# Properties predicted by machine learning for materials that may not exist (not simulated directly)

ML-r2SCAN+rVV10 run on hexagonal Cs12Ba4AsBr17 (No. 186), at 300 K finished: κL (isotopically pure) = 0.3 W/(m K)
ML-hybrid DFT (HSE06) run on monoclinic SrCu2F6 (No. 11) finished: ε∞ = 2.3
ML-hybrid DFT (HSE06) run on PrSc3S6 (P21/m), (001) surface, from the bulk band edges (remark: 4f levels left out) finished: valence band maximum below the vacuum level = 5.6 eV
ML-HSE06 + SOC run on In0.5Al0.1875Ga0.3125As/AlAsSb (31.25% Sb) interface, strained to In0.875Al0.125P (001) (remark: this method failed a lab check) finished: ΔEv (In0.5Al0.1875Ga0.3125As relative to AlAs0.6875Sb0.3125) = 0.0 eV
ML-DFT (r2SCAN) run on PdBi2 on ZnTe(110) finished: interfacial energy = 0.6 J/m2
ML-DFT (r2SCAN) run on tetragonal NaLuO2 (No. 141), (101) surface finished: γ_surf = 1.0 J/m2
ML-r2SCAN+rVV10 run on rhombohedral Sm5Th3V8 (No. 166) finished: ΔHf = 0.1 eV atom⁻¹
ML-r2SCAN+rVV10 run on Ag(100)/ML Bi2Te3 finished: unrelaxed separation energy per unit area = 0.8 J/m2
ML-r2SCAN+rVV10 run on orthorhombic ZrGe(001) on top of hexagonal Zr3Al3C5(0001) (remark: this method failed a lab check) finished: work of separation = 2.3 J/m2
ML-r2SCAN+rVV10 with HSE06 band edges run on monolayer ZrS2 on Ta2Se (remark: this method failed a lab check) finished: ΦBn = 0.3 eV
ML-r2SCAN+U run on CrGa(BeO3)2 (P-1) finished: electron band mass = 3 m_0
ML-r2SCAN, from the Fermi surface run on orthorhombic HfZrNi2Ag (No. 67) finished: directionally averaged Drude plasma energy = 3.8 eV
ML-hybrid DFT (HSE06) run on La2Pd2O5 (P42/m), N on O's site (remark: further charges may be stable) finished: (+1/0) level relative to the valence band maximum = 0.4 eV
ML-GW (G0W0@r2SCAN) run on monoclinic CaTl2Te3O11 (No. 6) finished: estimated band gap Eg = 3.2 eV
ML-HSE06 + SOC run on In0.375Al0.4375Ga0.1875As/GaAs0.625P0.375 on InAs(001) (remark: this method failed a lab check) finished: ΔEv (In0.375Al0.4375Ga0.1875As relative to GaAs0.625P0.375) = -0.3 eV
ML-DFT (r2SCAN) run on Cu(Ba) alloy at 850 K finished: ΔG_seg (bulk → GB) = -2.3 eV
ML-DFT (r2SCAN) run on monoclinic Ba3Ni2Ru4 (No. 12) finished: estimated band gap Eg = 0.0 eV
ML-hybrid DFT (HSE06) run on TlTbSe2 (R-3m), (10-14) surface, from the bulk band edges (remark: 4f levels left out) finished: valence band maximum below the vacuum level = 4.3 eV
ML-r2SCAN+rVV10 run on amorphous Ag68Na21Zr11 oxide (remark: a learned potential made the glass) finished: Young's modulus (Y) = 57 GPa
ML-r2SCAN with HSE06 band edges run on monoclinic Ba2LaSbO6 (No. 12), N_O center (remark: further charges may be stable) finished: (0/-1) level relative to the valence band maximum = 2.2 eV
ML-DFT (r2SCAN) run on monoclinic Ca2Ga8FeBi2Pt5 (No. 8) finished: ΔHf = -0.6 eV atom⁻¹
ML-hybrid DFT (HSE06) run on cubic Li18PBr2Cl3O9 (No. 229) finished: estimated band gap Eg = 5.6 eV
ML-DFT (r2SCAN) run on monoclinic Zn8La3Ti10Ta3O40 (No. 6) finished: bulk modulus B0 = 168 GPa
ML-r2SCAN+D4 run on hexagonal CuCl2 (No. 194) finished: bulk modulus B0 = 22 GPa